Estimated by a model fitted to DFT

- Ni3P(110) [I-4]/ZrN(100) [Fm-3m]: ML-predicted r2SCAN+rVV10 work of separation 2.52 J/m²
- PtSn2(111) [Fm-3m]/SrSn(111) [Cmcm]: ML-predicted r2SCAN+rVV10 work of separation 1.23 J/m²
- LaCu2(0001) [P6/mmm]/Li2CeP2(0001) [P-3m1]: ML-predicted r2SCAN+rVV10 (remark: this method failed a lab check: work of separation) work of separation 1.74 J/m²
- TmN(100) [Fm-3m]/RbDyO2(10-14) [R-3m]: ML-predicted r2SCAN+rVV10 work of separation 1.05 J/m²
- BN(100) [F-43m]/RbAlF4(001) [P4/mbm]: ML-predicted r2SCAN+rVV10 work of separation 0.41 J/m²
- CuAu3(100) [Pm-3m]/Cu2MgSiSe4(010) [Pmn2_1]: ML-predicted r2SCAN+rVV10 (remark: this method failed a lab check: work of separation) work of separation 1.14 J/m²
- Pd(111) [Fm-3m]/SrNiF6(11-20) [R-3m]: ML-predicted r2SCAN+rVV10 (remark: this method failed a lab check: work of separation) work of separation 1.35 J/m²
- Fm-3m ScSb(100) on Cmcm Zr3AlN(001): ML-predicted r2SCAN+rVV10 work of separation 2.05 J/m²